amorphous LaSiCaOxNy (La:Si:Ca = 44:43:13, O:N = 80:20)
functional: ML-r2SCAN+rVV10
remark: a learned potential made the glass
formation energy: -3.03 eV atom⁻¹

Al2RhO5 (P4/mmm), (110) surface
functional: ML-r2SCAN
surface energy γ: 1.11 J/m^2

Zr6NCl12 (R-3)
functional: ML-r2SCAN
bulk modulus K: 29.6 GPa

LaNi3/aluminum antimonide (110) interface
functional: ML-r2SCAN
interfacial energy γ: -0.54 J/m^2

CsTi2Cl6 (P222, #16)
functional: ML-HSE06
estimated VBM–CBM gap: 1.01 eV

amorphous B–N–H (46 at.% B, 24 at.% N and 30 at.% H, mass density 2.618 g cm⁻³)
functional: ML-r2SCAN
remark: a learned potential made the glass
low-frequency dielectric constant: 9.0

PbHf0.75Ge0.25O3/SrZrO3 on PbZrO3(001)
functional: an ML model of a dielectric-dependent hybrid with spin–orbit coupling
remark: this method failed a lab check
CBO (SrZrO3 relative to PbHf0.75Ge0.25O3): 1.35 eV

SrSiAg2Te3Se2 (P1, #1)
functional: ML-r2SCAN+rVV10
modulus of elasticity in shear: 12.0 GPa

Sr2HfTe4 (Pbam)
functional: ML-r2SCAN
remark: without LO-TO splitting
highest optical phonon frequency at Γ: 171 cm-1

YGaSe2 (P-43n, #218)
functional: ML-r2SCAN+rVV10
remark: without LO-TO splitting
highest optical phonon frequency at Γ: 195 cm-1

BaAl2O4 (P-31m)
functional: ML-r2SCANh
remark: without LO-TO splitting
highest optical phonon frequency at Γ: 946 cm-1

SrZnGeO4 (I-4, #82)
functional: ML-r2SCAN
electron effective mass: 0.41 m0

tetragonal dicobalt boride (211)/orthorhombic AlGaN2 (100) [wurtzite (11-20)]
functional: ML-r2SCAN+rVV10 with HSE06 band edges
remark: this method failed a lab check
n-type SBH: 1.88 eV

Ccce AuSn4(010) on Pnma SrIn2O4(101), fit 2
functional: ML-r2SCAN+rVV10
remark: this method failed a lab check
work of separation W_sep: 1.13 J/m^2

cerium (111)/strontium hafnate (001) interface
functional: ML-r2SCAN+rVV10 with HSE06 band edges
n-type SBH: 1.04 eV

BaGe2S5 (Fd-3m)
functional: ML-r2SCAN+rVV10
electron effective mass: 0.97 m0